Estimates, from a fitted model

-- ML-estimated electrical resistivity of Zr3.6Hf2.4FeBi2 is 90 μΩ cm